| crystal | symmetry | functional | remark | result |
|---|---|---|---|---|
| Al1 Au2 Mg8 | Imm2 | ML-r2SCAN | - | plasma frequency 5.42 eV |
| Ba2 Cu1 O8 P2 | C2/m | ML-HSE06 | - | predicted band gap 4.14 eV |
| tantalum carbide (100) contact to WSi$_2$N$_4$ monolayer | - | ML-r²SCAN+rVV10 with HSE06 band edges | this method failed a lab check | electron barrier 0.39 eV |
| Y(0001) on ZrO2(111) (baddeleyite structure) | - | ML-r²SCAN+rVV10 | this method failed a lab check | work of separation 2.09 J/m² |